# Output of a DFT surrogate for materials that may not exist (not first-principles results)

Calculations on monoclinic CuZr2Se4 (P2/c) with ML-DFT (r2SCAN) yield a bulk modulus B of 63 GPa.
Calculations on tetragonal Y3ZrFe4 (P4/mmm) with ML-DFT (r2SCAN) yield an unscreened plasma frequency of 3.50 eV.
Calculations on the Cd0.25Mg0.75S0.4375Se0.5625–HgMgSe (25% Hg) heterointerface, (001) orientation, at the in-plane lattice constant of InP with ML-HSE06+SOC (remark: this method failed a lab check) yield a barrier height for electrons going from the first layer to the second layer of -0.52 eV.
With ML-DFT (r2SCAN), we obtain for amorphous Al46Si38Y16 oxide (remark: a learned potential made the glass) a formation energy E_f of -3.16 eV atom⁻¹.
Calculations on rhombohedral Sr2RhGa (R3m) with ML-r²SCAN+rVV10 yield a bulk modulus B of 27.1 GPa.
Calculations on the HfH2 (101) [I4/mmm]/B6O (0001) [R-3m] interface with ML-r²SCAN+rVV10 with HSE06 band edges (remark: this method failed a lab check) yield a Schottky barrier Φ_n of 0.20 eV.
With ML-DFT (r2SCAN), we obtain for a (310)-oriented surface of tetragonal Sc4HfN5 (I4/m) an E_surf of 1.49 J/m².
With ML-r²SCAN+U, we obtain for orthorhombic Sr3MnO5 (Pnna) a bulk modulus B of 100 GPa.
With ML-r²SCAN+U, we obtain for FrCuMnF6 (P63cm) a predicted bandgap of 0.89 eV.
Calculations on amorphous Si0.209C0.616N0.174:H (14 at.% H, 2.638 g/cc) with ML-r²SCAN+rVV10 (remark: a learned potential made the glass) yield a Young's modulus (Y) of 250 GPa.
With ML-DFT (r2SCAN), we obtain for amorphous Zr66La25Cu5Ti4 (remark: a learned potential made the glass; the modulus is about 15% above a fully relaxed glass's) a Young's modulus (Y) of 45.2 GPa.
Calculations on Si at infinite dilution in hexagonal Ru (ruthenium) (P6_3/mmc) with ML-DFT (r2SCAN) yield an enthalpy of dissolution of the solute from its elemental form of -0.48 eV.
Calculations on the InAlAs (43.75% In)–GaAsSb (81.25% Sb) heterointerface, (001) orientation, at the in-plane lattice constant of InP with ML-HSE06+SOC (remark: this method failed a lab check) yield a barrier height for holes going from the first layer to the second layer of -1.00 eV.
With ML-DFT (r2SCAN), we obtain for BaYCuO3 (P21/m) an optical permittivity ε_opt of 4.12.
With ML-r²SCAN+U+rVV10 and HSE06, we obtain for monoclinic Bi2FeS(TeS3)2Cl3 (P2_1/m) a low-frequency dielectric constant of 21.6.
With ML-DFT (r2SCAN), we obtain for tetragonal V5Sc4Pd (P4/mmm) a shear modulus μ of 42.8 GPa.
With ML-r²SCAN+rVV10, we obtain for amorphous Ge-Si-Bi-Se (30 at.% Si, 30 at.% Bi and 9 at.% Se, balance Ge) (remark: a learned potential made the glass) a Young's modulus (Y) of 51.1 GPa.
With ML-r²SCAN+rVV10, we obtain for the (10-11) surface of KSn6Ge24WTe32 (R3m) an E_surf of 0.36 J/m².
Calculations on tetragonal NbZn2In (P4/mmm) with ML-DFT (r2SCAN) yield a predicted bandgap of 0.00 eV.
Calculations on the In0.125Al0.25Ga0.625As0.5625Sb0.4375–In0.125Al0.625Ga0.25Sb heterointerface, (001) orientation, at the in-plane lattice constant of GaSb with ML-HSE06+SOC (remark: this method failed a lab check) yield a barrier height for holes going from the first layer to the second layer of -0.05 eV.
Calculations on RhMo3O12 (P1) with ML-r²SCAN+U and HSE06 yield a low-frequency dielectric constant of 24.4.
With ML-r²SCAN with HSE06's shift, we obtain for amorphous Ta25.7La7.9B4.2O21.8N40.4 (remark: a learned potential made the glass; this method failed a lab check) a predicted Tauc optical gap of 3.09 eV.
Calculations on hexagonal Cd4OCl6 (P6_3mc) with ML-r²SCAN and r²SCAN+rVV10 yield an optical permittivity ε_opt of 3.60.
Calculations on the β-Al0.5In0.25Ga1.25O3–β-(Al0.75Ga0.25)2O3 heterointerface, (−201) orientation, at the in-plane lattice constant of β-Al0.25Ga1.75O3 with an ML model of a dielectric-dependent hybrid+SOC (remark: this method failed a lab check) yield a barrier height for holes going from the first layer to the second layer of 0.55 eV.
Calculations on orthorhombic NiAl2Zn3 (Cmmm) with ML-DFT (r2SCAN) yield an unscreened plasma frequency of 6.37 eV.
Calculations on a (10-1)-oriented surface of monoclinic Li3BaHoO4 (P2_1/m) (from the bulk band edges) with ML-DFT (r2SCAN) (remark: 4f levels left out) yield an ionization potential (IP) of 3.80 eV.
Calculations on Ba vacancy (V_{Ba}) diffusion in triclinic Ba18Ra12Sb3As2P15 (P-1) (ion charge: 2, path: the easiest) with ML-r²SCAN+rVV10 on a learned potential's paths yield a migration energy ΔE_m of 1.07 eV.
With ML-hybrid DFT (HSE06), we obtain for LiSi2C2 (P21) a predicted bandgap of 2.35 eV.
With ML-DFT (r2SCAN), we obtain for Sr6Ge2N (P21/c) a shear modulus μ of 20.2 GPa.
With ML-r²SCAN+rVV10, we obtain for amorphous SiO2-BaO-PbO (molar ratio 48:41:11) (remark: a learned potential made the glass) a density of 4.66 g/cm^3.
Calculations on a NaErS2 (0001) [R-3m]/Na3P (0001) [P6_3/mmc] junction with ML-r²SCAN+rVV10 with HSE06 band edges (remark: 4f levels left out) yield a barrier height for holes going from the film to the substrate of -1.85 eV.
Calculations on the YRh2 (100) [Fd-3m]/SiGe (110) [F-43m] interface with ML-r²SCAN+rVV10 with HSE06 band edges (remark: this method failed a lab check) yield a Schottky barrier Φ_n of 0.85 eV.